Estimates, from a fitted model

# ML-estimated modulus of rigidity [GPa]; ML-estimated atomic volume Ω [Å³]; ML-estimated total thermal conductivity [W/(m K)]
Ba3 Ga1 Sb3: 18.3, 38, 0.86
Al3 C3 Ho2 Ni4: 75, 13.0, 20.3
Mo1 Sc1 V1: 39.6, 17.6, 17.5
Br1 Ca2 N1: 40.9, 20, 3.72
Cr2SnAs4F26: 10.0, 14.5, 1.16
Al2 Ba1 Gd2 O7: 94, 12.3, 2.70
Sr0.81Ca0.19TiO3: 106, 11.8, 4.54
Mg0.6Dy1.4Si0.44Sn0.55Bi0.01: 46.6, 25, 4.34